{"formula": "Sr3CoSb3", "sg": "Cmce", "case": "(100) surface", "xc": "ML-RPBE", "H adsorption energy (RPBE) [eV]": 0.1}
{"formula": "LiTiTa2N4", "sg": "P-3m1", "xc": "ML-r2SCAN", "B0 [GPa]": 229}
{"formula": "CsCuScF6", "sg": "Imma, no. 74", "xc": "ML-r2SCAN", "remark": "without LO-TO splitting", "top zone-centre optical mode [cm^-1]": 576}
{"formula": "K2ZrGe2O7", "sg": "C2/c, no. 15", "case": "temperature: 300", "xc": "ML-r2SCAN", "isotopically pure average lattice thermal conductivity at 300 K (r2SCAN, BTE) [W/(m·K)]": 2.0}